Surrogate-model predictions

formula	symmetry	case	functional	remark	result
alpha-quartz SiO2	-	Na on Si's site next to interstitial Si	ML-HSE06	shallow levels aren't counted	thermodynamic -2/-3 level above the valence band 6.58 eV
4H-SiC	#186	magnesium incorporated on the carbon sublattice complexed with a vanadium interstitial defect	ML-DFT-HSE06	-	binding energy E_b (Mg_C^2- + vanadium_i^1+ ⇌ (Mg_C–vanadium_i)^1-, > 0 is attractive) 2.15 eV
zinc-blende SiGe	F-43m	O_Si substitutional defect and the As-on-Si substitution on neighbouring sites, an ordered alloy	ML-HSE06	-	binding energy of the complex formed via As_Si(+1) + O_Si(0) → As_Si–O_Si(+1) 0.39 eV
β-Ga2O3	C2/m	single C atom replacing O directly beside one O atom in an interstitial position	ML-HSE06	-	charge-conserving binding energy for C_O(+2) + O_i(0) → C_O–O_i(+2) 3.58 eV
α-Al2O3	-	complex of substitutional Be on the Al sublattice and a N atom at an interstitial site	estimated HSE06	shallow levels aren't counted	E_C − ε(+3/+2) 7.95 eV
β-Si3N4	P63/m	Ti on the Si sublattice adjacent to a single Zn atom replacing Si	ML-HSE06	-	binding energy (positive if they attract) (Ti_Si(0) + Zn_Si(0) → Ti_Si–Zn_Si(0)) 0.35 eV
HfO2	Pca21	Y on the Hf sublattice in the first coordination shell of an extra Mn atom between lattice sites	ML-predicted HSE06	-	energy released by the reaction Y_Hf(-1) + Mn_i(+2) → Y_Hf–Mn_i(+1) 0.55 eV
ZrSiO4	I41/amd	Zr vacancy beside Ti on the Zr site	ML-predicted HSE06	-	binding energy of the pair in charge state -4 0.35 eV
wurtzite GaN	-	first-neighbour pair formed by a single Cr interstitial and substitutional Ti on the Ga site	ML-HSE06	shallow levels aren't counted	thermodynamic charge transition level (+3/+2) from the valence band 1.03 eV
GeO2	-	interstitial In atom [+3], rutile	surrogate r2SCAN	-	rate-limiting migration barrier 0.56 eV
fluorite CeO2	-	lanthanum in place of one cerium atom beside a beryllium atom occupying a cerium site	ML-predicted HSE06	-	binding energy (positive if they attract) (Be_Ce(+2) + La_Ce(-1) → Be_Ce–La_Ce(+1)) 1.1 eV
Si-I	-	interstitial Co atom paired with the Te-on-Si substitution at nearest-neighbour distance	ML-estimated HSE06	-	fixed-charge binding energy (q = 0) 0.45 eV